Predictions of a model fitted to DFT (not simulated directly).

Calculations on the arsenic–magnesium anti-site defect pair in As4Mg2Sr3 in P21/m, No. 11 (charge: 0) with ML-r2SCAN+rVV10 yield a close anti-site pair energy of 3.38 eV. With ML-r2SCAN+U, we obtain for the calcium–beryllium anti-site defect pair in BeCa3HfO6 in C2/c, No. 15 (charge: 0) a close anti-site pair energy of 2.26 eV.